At the ML-r2SCAN meta-GGA level, NbAs (space group I4_1md, no. 109) (remark: without LO-TO splitting) shows a highest optical phonon frequency at Γ of 281 cm-1.

According to ML-r2SCAN+rVV10 with HSE06 band edges, F substituting for Se in GaSe (space group P6_3/mmc, no. 194) (remark: further charges may be stable) has a charge-state transition level (1+/0) referenced to the VBM of 0.7 eV.

According to ML-r2SCAN+rVV10, LiBaAgO2 (space group I-4m2, no. 119) has an estimated band-gap energy of 1.9 eV.

At the ML-r2SCAN+rVV10 with HSE06 band edges level, a cubic PtP2(100)/monoclinic In2Ge2O7(110) junction shows an E_v(film) - E_v(substrate) of 3.1 eV.

According to ML-r2SCAN meta-GGA, Sr4Ca9Cd4Se17 (space group P4/mmm, no. 123) has an estimated band-gap energy of 1.4 eV.

At the ML-evGW0 level, KBa2InTe3 (space group P-1) shows an estimated band-gap energy of 2.8 eV.

According to ML-r2SCAN+rVV10 with HSE06 band edges, Fm-3m Yb(100) on R-3c InF3(01-12) (remark: this method failed a lab check) has an n-type barrier height of -0.1 eV.

At the ML-HSE06 + SOC level, the interface of Al0.0625Ga0.9375As0.5Sb0.5 with ZnS0.25Se0.25Te0.5, strained to CdSe (001) (remark: this method failed a lab check) shows an E_v(first layer) - E_v(second layer) of 0.7 eV.

At the ML-r2SCAN meta-GGA level, the (11-20) Co4Ca surface (space group R-3m, no. 166) shows a γ_surf of 1.5 J/m2.

At the ML-HSEsol level, Ca2HfS4 (space group Pbam, no. 55) (remark: without LO-TO splitting) shows a highest optical phonon frequency at Γ of 355 cm-1.

According to ML-r2SCAN+rVV10, Zr and Te on each other's sites in Zr3Te2 (space group I4/mmm) (charge: 0) has a formation energy of a close antisite pair of 3.3 eV.

At the ML-r2SCAN meta-GGA level, ZnSiAs2 (space group R-3m, no. 166) shows an estimated band-gap energy of 0.0 eV.

At the ML-r2SCAN meta-GGA level, Sr4La2Al9Sn3 (space group P4/mmm, no. 123) shows an estimated band-gap energy of 0.0 eV.

At the ML-r2SCAN+rVV10 level, a two-layer TiSiS slab (remark: this method failed a lab check) shows a work of separation of 0.47 J/m2.

According to ML-r2SCAN, quasi-harmonic to first order, AgBe3AlO5 (space group R3m, no. 160) has an average linear CTE at 300 K (r2SCAN) of 6 ppm/K.

According to ML-r2SCAN meta-GGA, Fe as a dilute alloying solute in Si (space group I4_1/amd, no. 141) has an enthalpy of solution from the pure element of 0.5 eV.

At the ML-r2SCAN meta-GGA level, the (100) GeB4S7 surface (space group Pmn2_1, no. 31) (from the bulk band edges) shows an ionization potential (IP) of 5.7 eV.

According to ML-r2SCAN+rVV10, the (110) TmAgS2 surface (space group I4_1md, no. 109) (from the bulk band edges) (remark: 4f levels left out) has an ionization potential (IP) of 5.1 eV.

At the ML-r2SCAN with HSE06 band edges level, a film of LaPd3 on CdS(0001) (remark: this method failed a lab check) shows an n-type barrier height of -0.3 eV.

At the ML-r2SCAN meta-GGA level, Si0.38Ti0.3Sc0.21Y0.11O1.12N0.48 glass (remark: a learned potential made the glass) shows an estimated E_g including tail states of 2.4 eV.

At the ML-HSE06 + SOC level, In0.9375Ga0.0625As/InP on In0.375Al0.625As(001) (remark: this method failed a lab check) shows an E_v(first layer) - E_v(second layer) of 0.6 eV.

At the ML-r2SCAN meta-GGA level, glassy Zr42La37Ti21 (at.%) (remark: a learned potential made the glass) shows an E_form of 0.2 eV per atom.

At the ML-r2SCAN+rVV10 level, GaSn7As2 (space group P1, no. 1) shows a modulus of elasticity in shear of 22 GPa.

At the ML-r2SCAN+rVV10 level, Cs2K2CdSb2 (space group R-3m, no. 166) shows an electron band mass of 0.27 m_e.

At the ML-HSE06 hybrid DFT level, Ge17As10Se73 glass (at.%) (remark: a learned potential made the glass) shows an estimated electronic band gap ignoring tail states of 2.4 eV.

According to ML-r2SCAN+rVV10 with HSE06 band edges, a sillenite Bi12GeO20(100)/cubic ZnSe(110) junction, fit 2 has an E_v(film) - E_v(substrate) of -1.3 eV.

At the ML-r2SCAN meta-GGA level, the (101) La6MgGe2 surface (space group Immm, no. 71) shows a γ_surf of 0.8 J/m2.

At the ML-r2SCAN meta-GGA level, a film of ZrCu5 on Cd2SeTe(110) shows an interfacial energy γ of 0.5 J/m2.

At the ML-r2SCAN with HSE06 band edges level, a film of HfRh on AlGaAs2(001) (remark: this method failed a lab check) shows an n-type barrier height of 0.8 eV.

At the ML-HSE06 hybrid DFT level, Zn2Ga4Sn2SiO14 (space group P1, no. 1) shows a formation energy from the elements of -1.9 eV per atom.

At the ML-r2SCAN with HSE06 band edges level, HfW2 on Si(001) (remark: this method failed a lab check) shows an n-type barrier height of 0.3 eV.

At the ML-r2SCAN meta-GGA level, Mg3CuAg2In3 (space group P-62m) shows a formation energy from the elements of -0.1 eV per atom.